Within ML-r2SCAN, La<sub>6</sub>MnPt<sub>2</sub>Ir (R3) is found to have a reflectance at the dip of 39 %.

Within ML-r2SCAN, Mn<sub>2</sub>Co (Cmcm) is found to have a reflectance at the dip of 51 %.

Hf4CuInN2 (P-6m2) was studied in ML-r2SCAN, where its reflectance at the dip equals 46 %.

LaSb2Sn2 (I4/mmm) was studied in ML-r2SCAN, where its reflectance at the dip equals 57 %.

Rh4Zn2SnGe (P4/mmm) was studied in ML-r2SCAN, where its reflectance at the dip equals 45 %.

Zr<sub>6</sub>Si<sub>2</sub>P (P-62m) was studied in ML-r2SCAN, where its reflectance at the dip equals 38 %.

Sc<sub>4</sub>Al<sub>2</sub>Ga (R-3m) was studied in ML-r2SCAN, where its reflectance at the dip equals 47 %.

Fe<sub>2</sub>OGe (P4/mmm) was studied in ML-r2SCAN, where its reflectance at the dip equals 48 %.

ScPt<sub>2</sub>Ga (Fm-3m) was studied in ML-r2SCAN, where its reflectance at the dip equals 27 %.

Within ML-r²SCAN+rVV10, CoSb2Te5 (R-3m) is found to have a reflectance at the dip of 55 %.

Within ML-r2SCAN, Cu2TiSn (Fm-3m) is found to have a reflectance at the dip of 40 %.

Within ML-r2SCAN, BaZn<sub>8</sub>P<sub>4</sub> (I4/m) is found to have a reflectance at the dip of 39 %.

Y<sub>10</sub>Si<sub>17</sub> (Imm2) was studied in ML-r2SCAN, where its reflectance at the dip equals 49 %.

NbPdAg (I4/mmm) was studied in ML-r2SCAN, where its reflectance at the dip equals 50 %.

Within ML-r2SCAN, Pt<sub>5</sub>Cu<sub>4</sub>Zn (P4/mmm) is found to have a reflectance at the dip of 55 %.

Within ML-r2SCAN, Ba<sub>2</sub>Au<sub>6</sub>Si<sub>3</sub> (P-62m) is found to have a reflectance at the dip of 38 %.

Within ML-r2SCAN, Al<sub>8</sub>Si<sub>15</sub>As<sub>9</sub> (P-4m2) is found to have a reflectance at the dip of 30 %.

Au<sub>2</sub>ZnGa<sub>2</sub> (P-3m1) was studied in ML-r2SCAN, where its reflectance at the dip equals 60 %.

Within ML-r2SCAN, BaAgO<sub>3</sub> (R-3c) is found to have a reflectance at the dip of 24 %.

Within ML-r2SCAN, Sr<sub>2</sub>CuSi<sub>2</sub>BiSb<sub>2</sub>Pt (P4mm) is found to have a reflectance at the dip of 43 %.

Within ML-r2SCAN, TiNiZnAl (Pmmm) is found to have a reflectance at the dip of 42 %.

Within ML-r2SCAN, YFeP (I4<sub>1</sub>md) is found to have a reflectance at the dip of 40 %.

Within ML-r2SCAN, Ba<sub>2</sub>Au<sub>3</sub>ZnIn<sub>4</sub> (P-4m2) is found to have a reflectance at the dip of 50 %.

Within ML-r2SCAN, Y<sub>2</sub>VAlN (P4/mmm) is found to have a reflectance at the dip of 47 %.

Y<sub>2</sub>ScSbRu<sub>4</sub> (Pmc2<sub>1</sub>) was studied in ML-r2SCAN, where its reflectance at the dip equals 44 %.

ZrTa<sub>7</sub>Ti<sub>5</sub>Co<sub>3</sub> (P2/m) was studied in ML-r2SCAN, where its reflectance at the dip equals 52 %.

Within ML-r2SCAN, ordered Hf<sub>0.75</sub>Zr<sub>0.25</sub>Ir<sub>3</sub> (P4/mmm) is found to have a reflectance at the dip of 44 %.

Within ML-r2SCAN, La<sub>2</sub>Cu<sub>4</sub>MgSi<sub>3</sub> (P-4m2) is found to have a reflectance at the dip of 44 %.

Within ML-r2SCAN, ScSbN (I4/mmm) is found to have a reflectance at the dip of 41 %.

Ca<sub>4</sub>Bi<sub>2</sub>Fe (I4/mmm) was studied in ML-r²SCAN+rVV10, where its reflectance at the dip equals 34 %.

Within ML-r2SCAN, CaAgGe2 (Pnma) is found to have a reflectance at the dip of 41 %.

Within ML-r2SCAN, Mg<sub>4</sub>Nb<sub>3</sub> (I4/mmm) is found to have a reflectance at the dip of 55 %.